According to ML-r2SCAN meta-GGA, BaZr11(1 0 1) (I4_1/amd, tetragonal) has a surface energy per unit area of 1.30 J/m^2.
At the ML-r2SCAN meta-GGA level, SrY2Ga6(20-21) (P6/mmm, hexagonal) shows a surface energy per unit area of 1.10 J/m^2.
According to ML-r2SCAN meta-GGA, RbNa2Au3As2(10-17) (R-3m, rhombohedral) has a surface energy per unit area of 0.42 J/m^2.
According to ML-r2SCAN meta-GGA, the (112) surface of K2Pt(CN)4 (Imma) has a surface energy per unit area of 0.19 J/m^2.
At the ML-r2SCAN+U+rVV10 level, CoTcO4(1 0 1) (Pnma, orthorhombic) shows a surface energy per unit area of 0.59 J/m^2.
At the ML-r2SCAN meta-GGA level, MgLa4Ni4(1 0 1) (P4/mmm, tetragonal) shows a surface energy per unit area of 0.85 J/m^2.
At the ML-r2SCAN+rVV10 level, RuIr2O7(-1 1 2) (P-1, triclinic) shows a surface energy per unit area of 1.61 J/m^2.
According to ML-r2SCAN meta-GGA, Ca4Zn2Sb2Te3(0001) (P-3m1, trigonal) has a surface energy per unit area of 0.26 J/m^2.
According to ML-r2SCAN meta-GGA, RhTaO4(0 6 1) (Cmmm, orthorhombic) has a surface energy per unit area of 1.46 J/m^2.
At the ML-r2SCAN+rVV10 level, KBaSnWO6(2 1 1) (F-43m, cubic) shows a surface energy per unit area of 1.05 J/m^2.
At the ML-r2SCAN meta-GGA level, CaGe(AsO4)2(0 0 1) (C2/m, monoclinic) shows a surface energy per unit area of 0.75 J/m^2.
At the ML-r2SCAN meta-GGA level, Na3Ca4(O3)3Br8(1 0 0) (C2/m, monoclinic) shows a surface energy per unit area of 0.20 J/m^2.